Machine-learning estimates, not calculations

With ML-HSE06 hybrid DFT, we obtain for a K interstitial defect next to a Cl interstitial defect (K_i–Cl_i) in alpha-quartz GeO2 a binding energy (positive if they attract) (between neutral defects) of 3.19 eV.
Calculations on Zn on the Be site next to Y on the Be site (Zn_Be–Y_Be) in wurtzite BeO with ML-estimated HSE06 hybrid DFT (remark: shallow levels aren't counted) yield a transition level above valence band (-1/-3) of 9.05 eV.
Calculations on a N interstitial defect next to In on the Hf site (N_i–In_Hf) in m-HfO2 with ML-estimated HSE06 hybrid DFT (remark: shallow levels aren't counted) yield a transition level above valence band (+3/+2) of 0.12 eV.
Calculations on As at a substitutional site next to Ag at a substitutional site (As_C–Ag_C) in diamond (C) with ML-HSE06 hybrid DFT yield a binding energy (positive if they attract) (Ag_C(0) + As_C(+1) → Ag_C–As_C(+1)) of 1.4 eV.